| compound | method | electron barrier [eV] |
|---|---|---|
| Ca(001) on BeO(10−10) (wurtzite structure) | ML-r2SCAN+rVV10 with HSE06 band edges | 3.71 |
| K(110) on SiO2(0001) (quartz structure) | ML-r2SCAN+rVV10 with HSE06 band edges | 0.63 |
| Tl(0001) on HfO2(001) (baddeleyite structure) | ML-r2SCAN+rVV10 with HSE06 band edges | 1.36 |
| CuAu (101) on top of CaO (001) | ML-r2SCAN+rVV10 with HSE06 band edges | 3.16 |
| Cu (001) on top of α-cristobalite-type SiO2 (111) | ML-r2SCAN+rVV10 with HSE06 band edges | 4.51 |
| Tl (0001) on top of TiO2-terminated SrTiO3 (001) | ML-r2SCAN+rVV10 with HSE06 band edges | 0.17 |
| Na (110) on top of Hf-terminated SrHfO3 (010) | ML-r2SCAN+rVV10 with HSE06 band edges | 0.89 |
| Pd(001) on HfO2(−111) (baddeleyite structure) | ML-r2SCAN+rVV10 with HSE06 band edges | 2.56 |
| Pt(001) on LiYF4(101) (scheelite structure) | ML-r2SCAN+rVV10 with HSE06 band edges | 5.20 |
| Co(0001) on MgF2(100) (rutile structure) | ML-r2SCAN+rVV10 with HSE06 band edges | 3.00 |
| CuZn (110) on top of BaO-terminated BaZrO3 (001) | ML-r2SCAN+rVV10 with HSE06 band edges | 1.88 |
| Cr (110) on top of ZnF2 (100) | ML-r2SCAN+rVV10 with HSE06 band edges | 1.39 |
| NiAl (110) on top of InTaO4 (−111) | ML-r2SCAN+rVV10 with HSE06 band edges | 1.76 |
| Rh (001) on top of SrSnO3 (001) | ML-r2SCAN+rVV10 with HSE06 band edges | 0.61 |
| Os (0001) on top of Ta2O5 (111) | ML-r2SCAN+rVV10 with HSE06 band edges | 1.37 |
| Ti (0001) on top of baddeleyite-type ZrO2 (001) | ML-r2SCAN+rVV10 with HSE06 band edges | 0.83 |
| Rh(111) on BaO-ended BaTiO3(001) (cubic perovskite structure) | ML-r2SCAN+rVV10 with HSE06 band edges | 2.37 |
| Pt (111) on top of Ca-terminated CaZrO3 (010) | ML-r2SCAN+rVV10 with HSE06 band edges | 2.66 |
| Cu3Au (111) on top of rutile-type TiO2 (101) | ML-r2SCAN+rVV10 with HSE06 band edges | 0.44 |
| Tl (0001) on top of quartz-type GeO2 (0001) | ML-r2SCAN+rVV10 with HSE06 band edges | 0.15 |
| CoAl(110) on CeO2(111) (fluorite structure) | ML-r2SCAN+rVV10 with HSE06 band edges | 0.74 |
| V (110) on top of Mg-terminated KMgF3 (001) | ML-r2SCAN+rVV10 with HSE06 band edges | 3.47 |
| Fe(110) on LaOBr(001) (matlockite structure) | ML-r2SCAN+rVV10 with HSE06 band edges | 1.29 |
| Ir (001) on top of SrHfO3 (001) | ML-r2SCAN+rVV10 with HSE06 band edges | 2.54 |